Surrogate-model predictions for possibly hypothetical materials.

ML-r2SCAN run on SnZnSr2O5 (space group Cmc21, no. 36) finished: highest polar longitudinal optical phonon frequency = 637 cm-1
ML-r2SCAN run on CaSnAl2O6 (space group R-3, no. 148) finished: highest polar longitudinal optical phonon frequency = 777 cm-1
ML-r2SCAN and HSE06 run on TiZrCuO5 (space group P212121, no. 19) finished: highest polar longitudinal optical phonon frequency = 846 cm-1
ML-r2SCAN+U and HSE06 run on VZrLa2O6 (space group P21/c, no. 14) finished: highest polar longitudinal optical phonon frequency = 650 cm-1
ML-r2SCAN run on CuGaSe2O8 (space group C2/m, no. 12) finished: highest polar longitudinal optical phonon frequency = 939 cm-1
ML-r2SCAN+rVV10 and r2SCAN run on BaAs2O4 (space group I4/mmm, no. 139) finished: highest polar longitudinal optical phonon frequency = 817 cm-1
ML-r2SCAN run on Rb4Ti2I3Br9O36 (space group P-1) finished: highest polar longitudinal optical phonon frequency = 937 cm-1
ML-r2SCAN run on Zr3Sr2O8 (space group C2/m, no. 12) finished: highest polar longitudinal optical phonon frequency = 671 cm-1
ML-r2SCAN+rVV10 and r2SCAN run on Np2ScNa3S6 (space group F-43m, no. 216) finished: highest polar longitudinal optical phonon frequency = 324 cm-1
ML-r2SCAN run on Sn2Cr4VTl2Sc2O21 (space group R3m, no. 160) finished: highest polar longitudinal optical phonon frequency = 876 cm-1
ML-r2SCAN+U and HSE06 run on Cu3Tl3N4O14 (space group P21/c, no. 14) finished: highest polar longitudinal optical phonon frequency = 1445 cm-1
ML-r2SCAN and r2SCAN+rVV10 run on germanous chloride (space group Pnnm, no. 58) finished: highest polar longitudinal optical phonon frequency = 311 cm-1
ML-r2SCAN run on K3CO3F (space group R-3c, no. 167) finished: highest polar longitudinal optical phonon frequency = 1466 cm-1
ML-r2SCAN run on AlFeCu2Se3S (space group P1, no. 1) finished: highest polar longitudinal optical phonon frequency = 410 cm-1
ML-r2SCAN+rVV10 and r2SCAN run on Mo2WSe2S4 (space group P3m1, no. 156) finished: highest polar longitudinal optical phonon frequency = 456 cm-1
ML-r2SCAN+rVV10 and r2SCAN run on ordered Mg0.8Zn0.2Se (space group P3m1, no. 156) finished: highest polar longitudinal optical phonon frequency = 351 cm-1
ML-r2SCAN and r2SCAN+rVV10 run on TeAsSe (space group P6222, no. 180) finished: highest polar longitudinal optical phonon frequency = 238 cm-1
ML-r2SCAN+U and HSE06 run on UPO4Br (space group Cmcm, no. 63) finished: highest polar longitudinal optical phonon frequency = 1199 cm-1
ML-r2SCAN run on Y2O2Te (space group I4/mmm) finished: highest polar longitudinal optical phonon frequency = 576 cm-1
ML-r2SCAN and HSE06 run on SrCuSbAsO7 (space group P312) finished: highest polar longitudinal optical phonon frequency = 719 cm-1
ML-r2SCAN+U and HSE06 run on CuMgSb2F8 (space group C2/m) finished: highest polar longitudinal optical phonon frequency = 575 cm-1
ML-r2SCAN and r2SCAN+rVV10 run on Ba6Te3Se2O (space group C2/m, no. 12) finished: highest polar longitudinal optical phonon frequency = 272 cm-1
ML-r2SCAN run on lanthanum heptatantalate (space group P-6c2, no. 188) finished: highest polar longitudinal optical phonon frequency = 951 cm-1
ML-r2SCAN+rVV10 and r2SCAN run on ZnSeF6 (space group Pnma, no. 62) finished: highest polar longitudinal optical phonon frequency = 627 cm-1
ML-r2SCAN+U and HSE06 run on Cu2CaO3 (space group Pmmn) finished: highest polar longitudinal optical phonon frequency = 685 cm-1
ML-r2SCAN run on Sn7Zr3O20 (space group Cmmm, no. 65) finished: highest polar longitudinal optical phonon frequency = 779 cm-1
ML-r2SCAN run on neodymium digermanate (space group Fd-3m, no. 227) finished: highest polar longitudinal optical phonon frequency = 705 cm-1
ML-r2SCAN and HSE06 run on CoSc2TeO8 (space group Cmmm, no. 65) finished: highest polar longitudinal optical phonon frequency = 809 cm-1
ML-r2SCAN+U and HSE06 run on magnesium titanium phosphate (space group P-1, no. 2) finished: highest polar longitudinal optical phonon frequency = 1305 cm-1
ML-r2SCAN+U and HSE06 run on CrB2Br8 (space group C2/c, no. 15) finished: highest polar longitudinal optical phonon frequency = 731 cm-1
ML-r2SCAN and r2SCAN+rVV10 run on SrSn2F6 (space group P-1) finished: highest polar longitudinal optical phonon frequency = 500 cm-1
ML-r2SCAN+U and PBEsol+U run on VFe9Mo3O23 (space group P21) finished: highest polar longitudinal optical phonon frequency = 815 cm-1